Task: estimate the ML-r2SCAN+rVV10 result for the (21-1) surface of monoclinic C3H5N5 [P21/c].
Answer: ionisation energy 6.3 eV

Q: What does ML-DFT-r2SCAN give for 81.1SiO2-13.7SrO-5.3Y2O3 glass (mol%) (remark: a learned potential made the glass)?
A: The ΔE_f is -3.1 eV per atom.

Q: What does ML-DFT-r2SCAN give for tetragonal Ag2GaSnS4 [I-4]?
A: The G-modulus is 12 GPa.

Q: What does ML-r2SCAN+rVV10 give for TiN (001) bonded to HfO2 (001) (baddeleyite structure) (remark: this method failed a lab check)?
A: The separation work is 1.4 J m-2.

Task: estimate the ML-DFT-HSE06 result for tetragonal Ir2PtSi [I-4m2].
Answer: estimated band gap 0.0 eV

Q: What does ML-r2SCAN+rVV10 give for a NaI (110) [Fm-3m]/MgAs4 (101) [P41212] junction (remark: this method failed a lab check)?
A: The ideal work of separation (W_sep) is 0.4 J m-2.

Q: What does ML-r2SCAN with HSE06's shift give for 65.2Al2O3-13.4Ga2O3-21.4ZrO2 glass (mol%) (remark: a learned potential made the glass; this method failed a lab check)?
A: The estimated Tauc-plot optical bandgap is 5.4 eV.

Q: What does ML-r2SCAN+D4 give for Ni5ZnTe [P4/mmm]?
A: The G-modulus is 67 GPa.

Q: What does ML-r2SCAN+U give for rhombohedral WSb3(PS4)6 [R3]?
A: The m_h* is 6 mₑ.

Task: estimate the ML-DFT-HSE06 result for monoclinic RbW2O6F [C2].
Answer: estimated band gap 4.1 eV

Task: estimate the ML-r2SCAN+rVV10 result for tetragonal NaGa5Te8 [P-42m] (at 300 K).
Answer: monoisotopic lattice thermal conductivity 2.1 W/(m·K)

Q: What does ML-DFT-r2SCAN give for rhombohedral ZrNi8Au3 [R3m]?
A: The G-modulus is 75 GPa.

Q: What does ML-r2SCAN+rVV10 give for amorphous In30Ga30Se28Te12 (remark: a learned potential made the glass)?
A: The elastic modulus (E) is 43 GPa.

Task: estimate the ML-DFT-r2SCAN result for the TaNi2Ga/c-BN (001) metal-semiconductor junction.
Answer: interface energy per unit area 4.2 J m-2

Q: What does ML-DFT-r2SCAN give for Ta0.46Ga0.27Zr0.27O1.711N0.256 glass (remark: a learned potential made the glass)?
A: The static relative permittivity is 19.

Q: What does ML-r2SCAN+rVV10 with HSE06 band edges give for Pt (001) bonded to BaWO4 (101) (scheelite type)?
A: The E_c − E_F at the interface is 3.3 eV.

Q: What does ML-DFT-r2SCAN give for monoclinic ordered Ta0.5Nb0.5Ge [C2/m]?
A: The bulk modulus K is 171 GPa.

Q: What does ML-DFT-r2SCAN give for cubic Co4PtSi12 [Im-3m]?
A: The G-modulus is 55 GPa.

Q: What does ML-r2SCAN+U and HSE06 give for rhombohedral MgGeF6 [R-3]?
A: The static ε_r is 4.7.

Q: What does ML-r2SCAN with HSE06 band edges give for Al on the Zn site (Al_{Zn}) in rhombohedral ordered Cd0.2Zn0.8Se [R3m] (remark: further charges may be stable)?
A: The transition level ε(0/+) measured from the VBM is 1.9 eV.

Q: What does ML-r2SCAN+rVV10 give for the (001) surface of orthorhombic P3N5 [Imm2]?
A: The ionisation energy is 7.2 eV.

Q: What does ML-r2SCAN+U give for monoclinic MnTi(AsO4)2 [P21/m] (remark: without LO-TO splitting)?
A: The highest optical phonon frequency at Γ is 961 cm⁻¹.

Task: estimate the ML-DFT-r2SCAN result for cubic La2Mn2O7 [Fd-3m] (remark: without LO-TO splitting).
Answer: highest optical phonon frequency at Γ 640 cm⁻¹

Task: estimate the ML-r2SCAN+rVV10 result for Si24Te58Se18 glass (remark: a learned potential made the glass).
Answer: elastic modulus (E) 15 GPa

Q: What does ML-r2SCAN+rVV10 give for monoclinic Rb3Hf3Co3Sn2S11 [P21]?
A: The bulk modulus K is 35 GPa.

Q: What does ML-r2SCAN with HSE06 band edges give for the Si self-interstitial (Si_{i}) in triclinic CaSi2O5 [P-1] (remark: further charges may be stable)?
A: The transition level ε(0/+) measured from the VBM is 4.4 eV.

Q: What does ML-r2SCAN+rVV10 give for amorphous B61Al31Ge5P3 oxide (remark: a learned potential made the glass)?
A: The energy of formation is -2.7 eV per atom.

Q: What does ML-HSE06 on a learned potential's paths give for Mg hopping between interstitial positions in rhombohedral MgTiO3 [R-3] (ion charge: 2, path: the easiest)?
A: The migration energy barrier is 2.1 eV.

Q: What does ML-r2SCAN with HSE06's shift give for Ge43Ta16Te32Se9 glass (remark: a learned potential made the glass; this method failed a lab check)?
A: The estimated Tauc-plot optical bandgap is 0.9 eV.

Q: What does an ML model of a dielectric-dependent hybrid + spin-orbit coupling give for Sr0.5Pb0.5SnO3/AgSbO3 on LaAlO3(001) (remark: this method failed a lab check)?
A: The valence band lineup (Sr0.5Pb0.5SnO3 measured from AgSbO3) is 0.2 eV.

Q: What does ML-r2SCAN+rVV10 give for a Cd (10-10) contact to HfSe2 monolayer?
A: The ideal work of separation (unrelaxed) is 0.4 J m-2.

Task: estimate the ML-r2SCAN with HSE06 band edges result for Ni3B on BP(001) (remark: this method failed a lab check).
Answer: E_c − E_F at the interface 1.3 eV